These calculated values have been blurred a little, so none is exact

crystal, symmetry, case, functional, remark, result
monoclinic hafnia, P2₁/c, nearest-neighbor Ba_Hf–In_Hf pair, approximate hybrid DFT (HSE06), the host may rearrange around Ba_Hf–In_Hf(-1), transition level ε(3−/−) measured from the VBM 1.97 eV
wurtzite aluminum nitride, P6₃mc, nearest-neighbor Li_Al–Sc_Al pair, approximate hybrid DFT (HSE06), -, association energy (> 0 is attractive) for Li_Al⁺ + Sc_Al⁰ → (Li_Al-Sc_Al)⁺ 0.29 eV
alpha-Al2O3, R-3c, C on O's site next to Cl on O's site, approximate hybrid DFT (HSE06), C_O–Cl_O(+7) has rearranged away from the named sites; C_O–Cl_O(+7) may not be converged; the host may rearrange around C_O–Cl_O(+7); C_O(+6) may not be converged, association energy (> 0 is attractive) for C_O⁶⁺ + Cl_O⁺ → (C_O-Cl_O)⁷⁺ -2.23 eV
m-zirconium dioxide, -, nearest-neighbor C_O–La_Zr pair, approximate hybrid DFT (HSE06), -, association energy (> 0 is attractive) for Fermi energy at the conduction band edge -0.56 eV
wurtzite gallium(III) nitride, -, nearest-neighbor Sc_Ga–Nᵢ pair, approximate hybrid DFT (HSE06), -, association energy (> 0 is attractive) for neutral pair from neutral constituents 1.02 eV
4H-silicon carbide, -, nearest-neighbor Cl_C–Hᵢ pair, approximate hybrid DFT (HSE06), -, association energy (> 0 is attractive) for Cl_C²⁺ + Hᵢ⁻ → (Cl_C-Hᵢ)⁺ 2.18 eV
MgO, Fm-3m, N on O's site next to a vacancy of Mg, approximate hybrid DFT (HSE06), N_O–v_Mg can rearrange into a lower defect, transition level ε(2−/−) measured from the VBM 2.02 eV
beta-Si3N4, P63/m, C on N's site next to a vacancy of N, approximate hybrid DFT (HSE06), -, transition level ε(3−/2−) measured from the VBM 5.95 eV
bixbyite In2O3, Ia-3, Mg on In's site next to W on In's site, approximate hybrid DFT (HSE06), -, association energy (> 0 is attractive) for neutral pair from neutral constituents 3.17 eV